# Learned estimates of DFT results

With ML-r²SCAN, we obtain for Cu and Ta on each other's sites in Cu5Ta2S7 [Cc] (charge: 0) a formation energy of a close antisite pair of 2.58 eV. Calculations on amorphous Sn45S55 with ML-r2SCAN+rVV10 (remark: a learned potential made the glass) yield a modulus of elasticity of 27.7 GPa. With ML-r²SCAN, we obtain for KLuGaSbO6 [C2] a bulk modulus of 68 GPa. Calculations on Sb3Se5Tl [#14] with ML-r2SCAN+rVV10 yield a static relative permittivity of 53.9. With ML-HSE, we obtain for Se vacancy in Mg2ZnSeS2 [Cmc21] (remark: further charges may be stable) a trap level Et − Ev (-1/0) of 3.69 eV. Calculations on Ba2LuO4 [#139] with ML-r2SCAN+U (remark: without LO-TO splitting) yield a maximum zone-center phonon frequency (no LO-TO splitting) of 531 cm⁻¹. With ML-HSE, we obtain for the HoRbS2(10-14) surface [#166] (from the bulk band edges) (remark: 4f levels left out) an IP of 5.18 eV. Calculations on the neutral tellurium vacancy in CdGeMg2Te4 [#31] (in the tellurium-rich limit) with ML-r2SCANh yield a defect formation enthalpy ΔHf of 2.81 eV. With ML-r²SCAN, we obtain for BiCa3P [#15] an orientation-averaged linear expansion coefficient α(300 K) of 13.5 ppm/°C. With ML-r²SCAN, we obtain for Al21BCo27Pd [#221] a G of 124 GPa. Calculations on Bi2MgMnO6 [#146] with ML-r2SCAN+U yield a hole effective mass mh* of 3.4 m0. With ML-r2SCAN+U, we obtain for CuFe2LaO6 [#189] (at T = 300 K) a kL (no isotope scattering) of 8.4 W m-1 K-1. With ML-r²SCAN, we obtain for InBi2RhO6 [C2] (at 300 K) a kL (no isotope scattering) of 2.94 W m-1 K-1. Calculations on the (110) surface of TcIr7 [Fm-3m] with ML-BEEF-vdW, on RPBE's structures yield an energy of adsorption Ead of carbon at the BEEF-vdW level of 1.36 eV. Calculations on PdRh4Sb7Y9 [#38] with ML-r²SCAN yield a predicted energy gap of 0.00 eV. Calculations on the Ge0.9375Si0.0625–Ge0.34375Si0.65625 heterointerface on a (110) Ge0.875Sn0.125 substrate with ML-HSE06 + spin-orbit coupling (remark: this method failed a lab check) yield a valence band offset Ev(Si0.0625Ge0.9375) − Ev(Si0.65625Ge0.34375) of 0.33 eV. Calculations on LuSi on GaN(0001) with ML-r2SCAN with HSE06 band edges (remark: this method failed a lab check) yield an n-type Schottky barrier of 0.62 eV. Calculations on Pb2Rb2S6U [#12] with ML-r2SCAN+rVV10 yield a hole effective mass mh* of 1.24 m0. With ML-r2SCAN with HSE06 band edges, we obtain for an oxygen self-interstitial in Ba2Bi4O11Y2 [#15] (under the most favorable growth conditions for the defect) (remark: further charges may be stable) an energy of defect formation with the Fermi level at the gap centre of 0.81 eV. With ML-r²SCAN, we obtain for the a-SiO2/a-HfO2 interface with Ce–Nd oxide interlayer (cation ratio 75:25) (remark: a learned potential made the glass; this method failed a lab check; the HfO2 is largely crystalline) a threshold voltage shift ΔVth of -0.490 V. Calculations on Al3Ga3O10Zn [#8] with ML-r²SCAN yield a static relative permittivity of 9.9. With ML-r²SCAN, we obtain for BiSc6Se3 [#11] a predicted energy gap of 0.00 eV. Calculations on the Al0.375Ga0.625As0.25Sb0.75–InSb0.6875P0.3125 heterointerface on a (001) In0.25Al0.75As0.25Sb0.75 substrate with ML-HSE06 + spin-orbit coupling (remark: this method failed a lab check) yield a conduction band offset Ec(InP0.3125Sb0.6875) − Ec(Al0.375Ga0.625As0.25Sb0.75) of -0.48 eV. With ML-r2SCAN+U and HSE06, we obtain for CaTiAl3Ni3F23 [R-3] a static relative permittivity of 6.16.